Properties predicted by machine learning for materials that may not exist (not simulated directly)

La-Ni-Al compound La$_3$Ni$_4$Al$_7$ (R-3m) | ML-r2SCAN meta-GGA | Debye temperature: 370 K
calcium tantalum rhenium nitride (Ca$_3$TaReN$_6$) (Cmcm) | ML-r2SCAN meta-GGA | Debye temperature: 406 K